Machine-learning estimates, not calculations

Task: estimate the estimated HSE06 result for interstitial Na next to interstitial vanadium (V, which isn't a vacancy) in alpha-Al2O3 (R-3c) (remark: shallow levels aren't counted).
Answer: charge-state transition level (+2/+1) referenced to the VBM 5.74 eV

Task: estimate the ML-estimated HSE06 result for Br on O's site next to La on Hf's site in HfO2 (Pca21).
Answer: binding energy of the complex (positive if bound) for Br_O⁺³ + La_Hf⁺¹ ⇌ (Br_O–La_Hf)⁺⁴ 0.67 eV

Q: What does estimated HSE06 give for a pair made of boron at a substitutional site and magnesium at a substitutional site in diamond cubic silicon (Fd3̄m)?
A: The binding energy of the complex (positive if bound) for B_Si⁻¹ + Mg_Si⁻¹ ⇌ (B_Si–Mg_Si)⁻² is 0.01 eV.

Task: estimate the surrogate HSE06 result for C on O's site next to F on O's site in wurtzite ZnO (P63mc).
Answer: binding energy of the complex (positive if bound) for C_O⁻¹ + F_O⁺¹ ⇌ (C_O–F_O)⁰ 0.63 eV